Surrogate-model predictions

Calculations on a Ni<sub>3</sub>B(001) [Pnma]/CuAu(110) [P4/mmm] stack with ML-estimated r²SCAN+rVV10 yield a work per unit area to separate the interface into two free surfaces of 3.41 J m-2.
With ML-estimated r²SCAN+rVV10, we obtain for an YbHg(111) [Pm-3m]/Th(111) [Fm-3m] stack a work per unit area to separate the interface into two free surfaces of 1.87 J m-2.
With ML-estimated r²SCAN+rVV10, we obtain for an In(101) [I4/mmm]/SrTl(111) [Pm-3m] stack a work per unit area to separate the interface into two free surfaces of 1.29 J m-2.
With ML-estimated r²SCAN+rVV10, we obtain for Fm-3m TaN(100) on Pnma Nb2C(100) a work per unit area to separate the interface into two free surfaces of 3.79 J m-2.
Calculations on Fm-3m ScSe(100) on P63mc ZnO(11-20) with ML-estimated r²SCAN+rVV10 (remark: this method failed a lab check: work of separation) yield a work per unit area to separate the interface into two free surfaces of 1.89 J m-2.
Calculations on a film of Na(110) on Si-terminated W5Si3-type Mo<sub>5</sub>Si<sub>3</sub>(110) with ML-estimated r²SCAN+rVV10 (remark: this method has passed no lab check, and failed one on pairs that react) yield a reversible work per unit area to separate the interface into two free surfaces of 1.31 J m-2.
With ML-estimated r²SCAN+rVV10, we obtain for a FePt(100) [P4/mmm]/BiVO<sub>4</sub>(010) [C2/c] stack (remark: this method failed a lab check: work of separation) a work per unit area to separate the interface into two free surfaces of 1.68 J m-2.
With ML-estimated r²SCAN+rVV10, we obtain for a WC(11-20) [P-6m2]/Hf<sub>2</sub>Te(001) [C2/m] stack a work per unit area to separate the interface into two free surfaces of 2.37 J m-2.
With ML-estimated r²SCAN+rVV10, we obtain for an YOF(0001) [R-3m]/Y<sub>2</sub>GeO<sub>5</sub>(20-1) [C2/c] stack a work per unit area to separate the interface into two free surfaces of 1 J m-2.
Calculations on I4mm BaSrTi2O6(100) [perovskite (110)] on P63mc GaN(11-20) with ML-estimated r²SCAN+rVV10 yield a work per unit area to separate the interface into two free surfaces of 1.19 J m-2.
Calculations on a Nb<sub>3</sub>Ge(100) [Pm-3n]/Fe(100) [Im-3m] stack with ML-estimated r²SCAN+rVV10 yield a work per unit area to separate the interface into two free surfaces of 3.71 J m-2.
Calculations on a NdAlO<sub>3</sub>(10-14) [R-3c]/NaBr(110) [Fm-3m] stack with ML-estimated r²SCAN+rVV10 yield a work per unit area to separate the interface into two free surfaces of 0.56 J m-2.
With ML-estimated r²SCAN+rVV10, we obtain for Immm Sr2PdO3(001) on C2221 BaNb2O6(010) a work per unit area to separate the interface into two free surfaces of 0.64 J m-2.
Calculations on a film of Mo(110) on C40-type TaSi<sub>2</sub>(0001) with ML-estimated r²SCAN+rVV10 (remark: this method has passed no lab check, and failed one on pairs that react) yield a reversible work per unit area to separate the interface into two free surfaces of 4.88 J m-2.
With ML-estimated r²SCAN+rVV10, we obtain for a RuB<sub>2</sub>(100) [Pmmn]/Pd(110) [Fm-3m] stack a work per unit area to separate the interface into two free surfaces of 4.33 J m-2.
Calculations on a Ti<sub>5</sub>Si<sub>4</sub>(101) [P4<sub>1</sub>2<sub>1</sub>2]/Pt<sub>2</sub>Ge(10-11) [P-62m] stack with ML-estimated r²SCAN+rVV10 yield a work per unit area to separate the interface into two free surfaces of 4.11 J m-2.
Calculations on a KNdS<sub>2</sub>(0001) [R-3m]/KLaTe<sub>2</sub>(0001) [R-3m] stack with ML-estimated r²SCAN+rVV10 yield a work per unit area to separate the interface into two free surfaces of 0.77 J m-2.
With ML-estimated r²SCAN+rVV10, we obtain for a LaMg(110) [Pm-3m]/ScRh<sub>3</sub>(100) [Pm-3m] stack a work per unit area to separate the interface into two free surfaces of 3.94 J m-2.
Calculations on a Nb<sub>2</sub>AlC(0001) [P6<sub>3</sub>/mmc]/BaMg<sub>2</sub>Sb<sub>2</sub>(0001) [P-3m1] stack with ML-estimated r²SCAN+rVV10 (remark: this method failed a lab check: work of separation) yield a work per unit area to separate the interface into two free surfaces of 2.22 J m-2.
Calculations on a Ca<sub>3</sub>SnO(110) [Pm-3m]/Nd<sub>2</sub>O<sub>2</sub>Se(01-11) [P-3m1] stack with ML-estimated r²SCAN+rVV10 yield a work per unit area to separate the interface into two free surfaces of 0.77 J m-2.
With ML-estimated r²SCAN+rVV10, we obtain for a TiB<sub>2</sub>(10-12) [P6/mmm]/Ti<sub>5</sub>Si<sub>3</sub>(10-10) [P6<sub>3</sub>/mcm] stack a work per unit area to separate the interface into two free surfaces of 4.13 J m-2.
With ML-estimated r²SCAN+rVV10, we obtain for a Cu<sub>6</sub>Sn<sub>5</sub>(001) [C2/c]/LaCu<sub>2</sub>(10-11) [P6/mmm] stack a work per unit area to separate the interface into two free surfaces of 2.33 J m-2.
Calculations on P4mm PbTiO3(100) on Ia-3d Y3Al5O12(100) with ML-estimated r²SCAN+rVV10 yield a work per unit area to separate the interface into two free surfaces of 1.8 J m-2.
Calculations on a ScRh<sub>3</sub>(100) [Pm-3m]/LaRu<sub>2</sub>(100) [Fd-3m] stack with ML-estimated r²SCAN+rVV10 yield a work per unit area to separate the interface into two free surfaces of 4.26 J m-2.